Surrogate-model predictions

Calculations on the Sc_Si–Coᵢ center in 4H-SiC with ML-estimated HSE yield a complex binding energy for (Sc_Si–Coᵢ)⁰ formed from Sc_Si⁻ + Coᵢ⁺ (isolated defects minus complex) of 1.01 eV.
With estimated HSE, we obtain for the Na_Be–P_O center in bromellite (BeO) a complex binding energy for (Na_Be–P_O)⁻ formed from Na_Be⁻ + P_O⁰ (isolated defects minus complex) of 0.5 eV.
Calculations on the Sc_Si–v_Si center in quartz (SiO₂) in P3₂21 with ML-HSE yield a complex binding energy for (Sc_Si–v_Si)⁺ formed from Sc_Si⁺ + v_Si⁰ (isolated defects minus complex) of 3.63 eV.
With surrogate HSE, we obtain for the Cd_Hf–Re_Hf center in monoclinic HfO₂ a complex binding energy for (Cd_Hf–Re_Hf)⁴⁻ formed from Cd_Hf²⁻ + Re_Hf²⁻ (isolated defects minus complex) of -0.71 eV.